Estimates, from a fitted model

For each compound: ML-estimated Debye temperature [K]; ML-estimated bulk modulus B [GPa]
TlAgS<sub>2</sub> is 169, 46
ScTe<sub>2</sub>O<sub>5</sub>F is 286, 39
LaZnGa<sub>3</sub> is 317, 75
Sr<sub>0.85</sub>Ba<sub>0.15</sub>P<sub>2</sub>Ni<sub>1.95</sub> is 328, 77
BaYb<sub>2</sub>S<sub>4</sub> is 253, 64
HNbZrN<sub>3</sub> is 590, 190
Hf<sub>2.9</sub>Zr<sub>0.1</sub>GeC<sub>2</sub> is 449, 190
Ir<sub>0.8</sub>Ru<sub>0.2</sub> is 425, 340
Mo<sub>5</sub>SiSn<sub>2</sub> is 405, 200
TiCdNi2Sb2 is 299, 100
Ba<sub>3</sub>Eu<sub>2</sub>Si<sub>5</sub> is 228, 38
Fe<sub>0.62</sub>Cr<sub>0.38</sub>Sb<sub>2</sub> is 281, 80
MgIn<sub>2</sub>PtSe<sub>5</sub> is 201, 47
Ti<sub>2</sub>AlC<sub>0.42</sub>N<sub>0.58</sub> (space group P6<sub>3</sub>/mmc, #194) is 733, 160
LuCdNi4 is 314, 150
HfCuTe<sub>5</sub> is 164, 31
MnCuSe<sub>2</sub> is 202, 54
Sr<sub>2</sub>CuTe<sub>0.52</sub>W<sub>0.48</sub>O<sub>6</sub> is 395, 130
ZrTiN is 498, 180
YbNiBi is 196, 90
MoTe<sub>1.1</sub>Se<sub>0.9</sub> is 229, 45
BaHo<sub>2</sub>WO<sub>7</sub> is 380, 130
SrFe2Ge2 is 307, 72
Pb<sub>0.6</sub>Sn<sub>0.4</sub>Se<sub>0.77</sub>Te<sub>0.23</sub> is 186, 48
TmGeBi is 205, 72
CaHfTa is 206, 64
NbGe is 417, 170
Eu(GeIr)<sub>2</sub> is 228, 110
Ca<sub>2.4</sub>V<sub>2</sub>Ni<sub>0.6</sub>O<sub>8</sub> is 476, 100
SmAgCdP<sub>2</sub> is 271, 71
GdCr<sub>6</sub>Si<sub>6</sub> is 609, 140
ZrVTiMoSe is 348, 140